This document contains no calculations or measurements, only machine-learned estimates of what each named method would give. Some random noise has been added.

The short answer is that the estimated r2SCAN interface segregation energy (referenced to the dopant inside the semiconductor, negative if the best interface site attracts it) for an extra vanadium atom between lattice sites at the junction of MoSi2 and Ge(110) (remark: an idealized interface) is -2.25 eV.
In the case of a defect pair in SiGe with As at a site normally held by Ge next to one F atom in an interstitial position, the complex binding energy (sum of the two neutral formation energies minus that of the neutral pair) from estimated HSE06 is 1.4 eV.
If estimated r2SCAN+rVV10 is used for a film of Rh(111) on Ti-ended 312 MAX-type Ti3SiC2(0001) with H at 0.78 monolayer coverage at the interface (remark: this method has passed no lab check, and failed one on pairs that react), the resulting relaxed work of adhesion is about 3.0 J/m2.
Question: For the nearest-neighbour configuration of the Ru interstitial and Ta at a site normally held by Ca in fluorite CaF2, what is the binding energy (cost of moving the two defects far apart, all species neutral) in estimated HSE06? Answer: 2.35 eV.
Checked the estimated r2SCAN relaxed separation work for In(101) deposited over 7.7e14 Cl atoms per square centimetre on Al-ended V2AlC(0001) (211 MAX structure) (remark: not checked against measurements) and got about 0.05 J/m2.
The table lists the estimated HSE06 defect-pair binding energy (all species neutral, positive for attraction) for an extra Au atom on the monolayer as a nearest neighbour of Ca substituting for W in monolayer WSe2 as 1.4 eV.
For the interfacial work of separation for the TiN(001)/β-YF3-type YF3(010) interface with H at an areal density of 13.6 nm^-2 (remark: not checked against measurements), the estimated r2SCAN value is 0.21 J/m².
For the nearest-neighbour pair of a single Ni adatom and an added N atom on top of the layer in monolayer WS2, the estimated HSE06 pairing energy (isolated neutral defects minus neutral pair, positive if bound) is 3.0 eV.
Applied to the Sc(0001)/B-ended aluminium diboride-type ZrB2(0001) interface after the addition of an amount of H equivalent to 1 ML (remark: not checked against measurements), estimated r2SCAN gives the interfacial work of separation as 6.19 J/m².
Property: sequential binding energy (energy with which the preformed neutral cluster holds one further neutral interstitial); system: the C3V complex in Ge with one Nb atom in an interstitial position attached; estimated HSE06 value: 5.63 eV.
Modelling the nearest-neighbour configuration of an extra C atom between lattice sites and an extra N atom between lattice sites in zinc-blende GaP (remark: all defects neutral) with estimated HSE06, one finds that the pairwise binding energy is 2.68 eV.
The table lists the estimated HSE06 attachment energy (one extra neutral interstitial joining a neutral cluster, positive if bound) for the complex formed when interstitial Ag joins the dopant-decorated vacancy Se2V in silicon as 3.4 eV.
For reference, the estimated HSE06 pair dissociation energy (energy needed to split the neutral pair into isolated neutral defects) for the first-neighbour pair formed by the Ta_Si substitutional defect and substitutional Cr on the Si site in SiGe, ordered as zinc blende (the real alloy is random) is 1.3 eV.
We report the estimated HSE06 pair binding energy for ZnO containing Cl at a site normally held by O and interstitial C as nearest neighbours (remark: all defects neutral) as 1.0 eV.
Estimated HSE06 puts the attachment energy (one extra neutral interstitial joining a neutral cluster, positive if bound) for a monovacancy with three Sn substituted in its first shell in germanium with the Cr_i defect attached at 2.38 eV.
Note that the estimated HSE06 binding energy (cost of moving the two defects far apart, all species neutral) for germanium containing the Cr_i defect and a single vacancy as nearest neighbours is 2.75 eV.
